CaGaAlSi in Cmcm by ML-r2SCAN meta-GGA -> estimated band gap 0.0 eV
Pd2O3 in Pmn2_1 by ML-r2SCAN meta-GGA -> estimated band gap 0.0 eV
Hf3V3CoAs2 in P-62m by ML-r2SCAN meta-GGA -> estimated band gap 0.0 eV
Cu8Zn3 in C2/m by ML-r2SCAN+rVV10 -> estimated band gap 0.0 eV
LiAlSn in P6_3/mmc by ML-r2SCAN meta-GGA -> estimated band gap 0.0 eV
TiCuIn in F-43m by ML-r2SCAN meta-GGA -> estimated band gap 0.2 eV
MnSi2O4 in F-43m by ML-r2SCAN meta-GGA -> estimated band gap 2.7 eV
Ag7MgF12 in R-3 by ML-r2SCAN meta-GGA -> estimated band gap 0.0 eV
MgCo2B6 in Immm by ML-r2SCAN meta-GGA -> estimated band gap 0.0 eV
CuTi2N3 in P-6m2 by ML-r2SCAN meta-GGA -> estimated band gap 0.4 eV
Na2BaCoO4 in I-42m by ML-r2SCAN+U -> estimated band gap 1.8 eV
Ca8Te2As3P in I-42d by ML-r2SCAN+rVV10 -> estimated band gap 1.9 eV
SeO in P2_12_12_1 by ML-r2SCAN+rVV10 -> estimated band gap 1.5 eV
AlZn2SiIr12 in P2/m by ML-r2SCAN meta-GGA -> estimated band gap 0.0 eV
Zn8PdV2 in C2/m by ML-r2SCAN meta-GGA -> estimated band gap 0.0 eV
Er2Pd3Ga5 in Cmc2_1 by ML-r2SCAN meta-GGA (remark: 4f levels left out) -> estimated band gap 0.0 eV